# Machine-learning estimates for materials that may not exist (not first-principles results)

Crystal & Functional & Remark & Formation energy [eV/atom] \\
\hline
glassy Y$_{0.48}$P$_{0.41}$Zr$_{0.11}$O$_{1.97}$ & ML-r2SCAN+rVV10 & a learned potential made the glass & -3.33 \\
glassy As$_{0.43}$Se$_{0.37}$Al$_{0.2}$ & ML-r2SCAN+rVV10 & a learned potential made the glass & -0.37 \\
amorphous Ta65Hf26Nb9 oxide & ML-r2SCAN+rVV10 & a learned potential made the glass & -3.17 \\
amorphous Ni73Si27 oxynitride with 55% N & ML-r2SCAN+rVV10 & a learned potential made the glass & -0.99 \\